Machine-learning estimates (not calculations)

## calcium metaplumbate in R3̄, #148
ML-r²SCAN results
remark: without LO-TO splitting
ω_max(Γ): 558 cm⁻¹

## Na₂FeF₅ in Immm, #71
ML-r²SCAN+U results
remark: without LO-TO splitting
ω_max(Γ): 555 cm⁻¹

## Ag2BeGeTe2S2 in C2
ML-r²SCAN+rVV10 results
remark: without LO-TO splitting
ω_max(Γ): 495 cm⁻¹

## Ba₃Rh₂O₉ in R3̄c, #167
ML-r²SCAN results
remark: without LO-TO splitting
ω_max(Γ): 712 cm⁻¹

## Ag₂HgSiS₄ in I4̄2m, #121
ML-r²SCAN results
remark: without LO-TO splitting
ω_max(Γ): 504 cm⁻¹

## YF3 in Pm-3m
ML-r²SCAN+U results
remark: without LO-TO splitting
ω_max(Γ): 460 cm⁻¹

## SrYCuTe2As in Cmcm
ML-r²SCAN+rVV10 results
remark: without LO-TO splitting
ω_max(Γ): 204 cm⁻¹

## GdAsS₄ in P1, #1
ML-r²SCAN results
remark: without LO-TO splitting
ω_max(Γ): 442 cm⁻¹